These calculated values have been blurred a little, so none is exact

formula & symmetry & case & theory & remark & result \\
\hline
zincblende SiGe & F-43m & pair made of a Si-site vacancy and Sb incorporated on the Si sublattice (VSi–SbSi), alloy in an ordered configuration & approximate hybrid DFT (HSE06) & Sb_Si–v_Si(0) can rearrange into a lower defect; Sb_Si–v_Si(-1) can rearrange into a lower defect; Sb_Si–v_Si can rearrange into a lower defect & E_CBM - E(0/1-) 0.31 eV \\
baddeleyite (ZrO2) & - & Ba incorporated on the Zr sublattice (BaZr) & approximate hybrid DFT (HSE06) & the host may rearrange around Ba_Zr(+2); the host may rearrange around Ba_Zr(+1); a lower state of Ba_Zr(+1) may be missing; a lower state of Ba_Zr(+2) may be missing & E_CBM - E(2+/1+) 5.49 eV \\